Estimates from a network trained on simulations for known or invented materials (not first-principles results):

TiGeTe4 in Cmc21 by ML-GW (G₀W₀@r²SCAN) → estimated minimum vertical gap between the valence and conduction bands 0.86 eV
CaHfN2 in I-43m by ML-HSE → estimated minimum vertical gap between the valence and conduction bands 1.85 eV
NaAgSe in Pnma by ML-r²SCAN+rVV10 → estimated minimum vertical gap between the valence and conduction bands 0.83 eV
Sn(OH)Cl in Pbam, orthorhombic by ML-r²SCAN+rVV10 → estimated minimum vertical gap between the valence and conduction bands 3.09 eV
LiZn2GaS4 in P212121, orthorhombic by ML-HSE → estimated minimum vertical gap between the valence and conduction bands 3.76 eV
CsRbCeO3 in P-6m2 by ML-HSE → estimated minimum vertical gap between the valence and conduction bands 3.99 eV
ZnHfS3 in P-3m1, trigonal by ML-HSE → estimated minimum vertical gap between the valence and conduction bands 2.44 eV
CaOBr2 in Cm, monoclinic by ML-HSE → estimated minimum vertical gap between the valence and conduction bands 3.57 eV
NaAu3P3 in Pmc21, orthorhombic by ML-r²SCAN → estimated minimum vertical gap between the valence and conduction bands 0.73 eV
Ca3CsGaAs2Se2 in P21/c by ML-HSE → estimated minimum vertical gap between the valence and conduction bands 1.92 eV
RaHfZrAg3F13 in Cm, monoclinic by ML-r²SCAN → estimated minimum vertical gap between the valence and conduction bands 2.97 eV
ScTi3Cr8Co4O24 in P21/c by ML-r²SCAN+U → estimated minimum vertical gap between the valence and conduction bands 1.86 eV
MgCaSeS in P3m1, trigonal by ML-HSEsol → estimated minimum vertical gap between the valence and conduction bands 3.93 eV
LiBa4AgAs2Se2 in Pmmn, orthorhombic by ML-HSE → estimated minimum vertical gap between the valence and conduction bands 1.26 eV
K2MgCdP2 in Ibam, orthorhombic by ML-r²SCAN+rVV10 → estimated minimum vertical gap between the valence and conduction bands 1.70 eV
Ag2MnSnSe4 in Fmm2, orthorhombic by ML-r²SCAN → estimated minimum vertical gap between the valence and conduction bands 0.42 eV